Estimated by a model fitted to DFT

When the Cᵢ-O_C complex in diamond (carbon) is calculated with ML-estimated hybrid DFT (HSE06) (remark: shallow levels aren't counted), the ε(1−/2−) − Ev is 5.13 eV. We ran estimated hybrid DFT (HSE06) on the Zn_Al-Zn_Al complex in theta-alumina and found that its binding energy of the complex (neutral defects, energy released on pairing) is 0.4 eV. When the Lu_Hf-Ag_Hf complex in hafnium oxide in #29 is calculated with ML-predicted hybrid DFT (HSE06) (remark: shallow levels aren't counted), the Ec − ε(2−/3−) is 4.2 eV. When I on O's site next to interstitial Li in cubic Sc2O3 in Ia-3 is calculated with estimated hybrid DFT (HSE06) (remark: shallow levels aren't counted), the ε(0/2−) − Ev is 5.62 eV. When the Coᵢ-Sn_Ga complex in beta-gallium oxide is calculated with ML-hybrid DFT (HSE06), the binding energy of the complex (Sn_Ga (q = +1) + Coᵢ (q = +1) + 2 e⁻ ⇌ (Sn_Ga–Coᵢ) (q = 0), energy released on pairing) is -0.43 eV. We ran ML-hybrid DFT (HSE06) on the Mnᵢ-Sb_Si complex in diamond cubic silicon in #227 and found that its binding energy of the complex (neutral defects, energy released on pairing) is 0.2 eV. When the Cᵢ-Ga_As complex in ZB gallium arsenide is calculated with ML-hybrid DFT (HSE06), the binding energy of the complex (Fermi energy at the conduction band edge, energy released on pairing) is 0.62 eV. We ran estimated hybrid DFT (HSE06) on La on W's site next to interstitial Li in 2H-WSe2 in P63/mmc (remark: shallow levels aren't counted) and found that its ε(1+/0) − Ev is 0.04 eV.